Estimates, from a fitted model

# ML-estimated band gap [electronvolts]; ML-estimated melting point [kelvin]
CsAlI3 (I4/mmm) 3.16 657
Mn4N12OP6 4.03 1601
Cl6MgRb4 (R-3c, rhombohedral) 7.37 899
As2BaCs2O7 4.93 1222
Gd0.2Bi1.8Se3 0.49 1095
B4LaO12Tl3 3.26 1347
Nd2NiO6V 0.70 1994
KSe4Y 1.78 1174